At the ML-r2SCAN meta-GGA level, trigonal AgNiPd$_5$ScY$_3$ (space group P3m1, #156) shows an Im ε$_{inter}$ at ħω = 2 eV of 14.8. At the ML-r2SCAN+U level, triclinic As$_3$Np$_2$O$_{12}$ (space group P-1, #2) shows a Weiss constant θ of 4 K. According to ML-r2SCAN+U shifted to the HSE06 gap, cubic Ba$_4$Cd$_2$Mg$_3$O$_{18}$W$_3$ (space group Fm-3m, #225) has an Abbe coefficient of 27.9. At the ML-r2SCAN+rVV10 level, a-C-B (31 at.% B, balance C, 2.180 g/cm3) (remark: a learned potential made the glass) shows an avg. bond length of 1.534 angstrom. According to ML-r2SCAN meta-GGA, hexagonal ILa$_2$Ni (space group P6$_3$/mmc, #194) has a product of electrical resistivity ρ and carrier mean free path λ of 33.4 ×10⁻¹⁶ Ω m². At the ML-r2SCAN+U level, monoclinic BaCr$_2$F$_9$Na (space group P2$_1$/c, #14) shows a tensile modulus of 66 GPa. According to ML-HSE06 + spin-orbit coupling, the Ga$_{0.5}$In$_{0.5}$As/GaAs heterojunction, pseudomorphic on InP(001) has a predicted bandgap of the first layer of 0.65 eV. According to ML-r2SCAN+U shifted to the HSE06 gap, orthorhombic HfMnO$_5$Zn (space group P2$_1$2$_1$2$_1$, #19) has a predicted onset energy in excess of the band gap E$_g$ of 0.103 eV.